Estimated by a model fitted to DFT

We ran surrogate r2SCAN+rVV10 on Pm-3m TiTc(100) on I41md NbP(101) and found that its separation work is 5.4 J/m^2.
When I41md NbAs(101)/Cmmm Nb5B6(010) is calculated with surrogate r2SCAN+rVV10, the separation work is 3.73 J/m^2.
When Pm-3m Cu3Au(100) on Fm-3m Ca(100) is calculated with surrogate r2SCAN+rVV10, the separation work is 2.2 J/m^2.
When Cc Cu2SiS3(010) on Cmcm SnSe(111) is calculated with surrogate r2SCAN+rVV10, the separation work is 0.39 J/m^2.
We ran surrogate r2SCAN+rVV10 on R-3m BaGeF6(01-12)/Fm-3m SrCl2(110) and found that its separation work is 0.63 J/m^2.
When P21/m TaSe3(001)/Fm-3m YN(100) is calculated with surrogate r2SCAN+rVV10 (remark: this method failed a lab check: work of separation), the separation work is 0.8 J/m^2.
When I4/mcm Ta2Ni(110)/F-43m CuI(100) is calculated with surrogate r2SCAN+rVV10 (remark: this method failed a lab check: work of separation), the separation work is 2.1 J/m^2.
We ran surrogate r2SCAN+rVV10 on R-3m TlErS2(0001) on P63mc CdBr2(0001) and found that its separation work is 0.18 J/m^2.
We ran surrogate r2SCAN+rVV10 on F-43m AlP(100) on P-421m BaTe3(001) and found that its separation work is 1.7 J/m^2.
When I4/mmm MoSi2(101)/R-3m CuRhO2(01-12) is calculated with surrogate r2SCAN+rVV10 (remark: this method failed a lab check: work of separation), the separation work is 2.61 J/m^2.
When R-3m GaGeTe(0001)/R-3m SrZrN2(10-14) is calculated with surrogate r2SCAN+rVV10, the separation work is 0.52 J/m^2.
When Fm-3m PrH2(110) on F-43m InSb(100) is calculated with surrogate r2SCAN+rVV10 (remark: this method failed a lab check: work of separation), the separation work is 1.21 J/m^2.
We ran surrogate r2SCAN+rVV10 on Pm-3m HfIr3(100)/Pnma Co2Si(101) and found that its separation work is 5.15 J/m^2.
We ran surrogate r2SCAN+rVV10 on Im-3m Na(100)/C2/c MgGeO3(110) (remark: this method failed a lab check: work of separation) and found that its separation work is 0.67 J/m^2.
We ran surrogate r2SCAN+rVV10 on Im-3m Nb(110)/I4/mmm Pt2Si(112) and found that its separation work is 4.19 J/m^2.
When P6/mmm ThNi2(0001)/P4132 Ta3Al2C(110) is calculated with surrogate r2SCAN+rVV10, the separation work is 5.03 J/m^2.
We ran surrogate r2SCAN+rVV10 on the V(110)/ZrSi2(001) interface (remark: this method has passed no lab check, and failed one on pairs that react) and found that its ideal work of separation (W_sep) is 3.86 J/m^2.
When P63mc AlN(10-10)/R-3m NaHF2(01-12) is calculated with surrogate r2SCAN+rVV10, the separation work is 1.6 J/m^2.
We ran surrogate r2SCAN+rVV10 on R3m RbIO3(11-20)/P42/mnm SnO2(110) and found that its separation work is 0.91 J/m^2.
We ran surrogate r2SCAN+rVV10 on the Pt3Sn(111)/Mo-ended MoB2(0001) interface (remark: this method has passed no lab check, and failed one on pairs that react) and found that its ideal work of separation (W_sep) is 4.15 J/m^2.
When P-3m1 Hf2N2S(01-11)/I4/mcm KInTe2(110) is calculated with surrogate r2SCAN+rVV10, the separation work is 0.36 J/m^2.
When P6/mmm BaAg5(11-21)/Fm-3m KF(100) is calculated with surrogate r2SCAN+rVV10 (remark: this method failed a lab check: work of separation), the separation work is 0.42 J/m^2.
We ran surrogate r2SCAN+rVV10 on C2/m BaBiO3(10-1)/P-43m Cu3TaTe4(110) and found that its separation work is 0.88 J/m^2.
We ran surrogate r2SCAN+rVV10 on F-43m NiMnSb(100)/Fddd TiSi2(001) and found that its separation work is 3.32 J/m^2.